Machine-learning estimates, not calculations

Compound & System & Method & Migration barrier [eV] \\
\hline
bixbyite indium(III) oxide & In-vacancy-assisted migration of In-site As, q = -1 & estimated hybrid DFT (HSE06) & 2.8 \\
Ge (germanium) & I diffusing interstitially, q = +1 & estimated hybrid DFT (HSE06) & 1.75 \\
tetragonal zirconium dioxide & Hf diffusing interstitially, q = +4 & ML-estimated DFT (r2SCAN) & 2.76 \\
CdTe (cadmium telluride) & W diffusing interstitially, q = +4 & ML-predicted hybrid DFT (HSE06) & 1.43 \\
rhombohedral lithium tantalate & Fe diffusing interstitially, q = +1 & surrogate hybrid DFT (HSE06) & 1.02 \\
zircon-type ZrSiO4 & Ge diffusing interstitially, q = +2 & estimated hybrid DFT (HSE06) & 0.83 \\
4H-silicon carbide & Si-vacancy-assisted migration of Si-site Mo, q = 0 & ML-DFT (r2SCAN) & 5.08 \\
orthorhombic disilicon dinitride oxide & B diffusing interstitially, q = 0 & ML-predicted hybrid DFT (HSE06) & 2.1 \\